Surrogate-model predictions for possibly hypothetical materials (not calculations)

[ML-r²SCAN] MgZnS2 in P3m1: electron mass (in the ab plane) = 0.230 m_e
[ML-r²SCAN] CaMg3S2F4 in P-4, #81: electron mass (in the ab plane) = 0.52 m_e
[ML-r²SCAN] SrCd2TeO6 in R-3: electron mass (in the ab plane) = 0.34 m_e
[ML-r²SCAN] Cs3Y3PbO8 in R-3m, #166: electron mass (in the ab plane) = 0.52 m_e
[ML-r²SCAN] Ag3LaSi2O7 in P63/mcm: electron mass (in the ab plane) = 0.56 m_e
[ML-r²SCAN+rVV10] Cs2CaI2Br2 in I4/mmm, #139: electron mass (in the ab plane) = 0.43 m_e
[ML-r²SCAN+rVV10] NaGaCd2Br6 in R3: electron mass (in the ab plane) = 0.52 m_e
[ML-r²SCAN] In3RhS6 in R-3, #148: electron mass (in the ab plane) = 0.65 m_e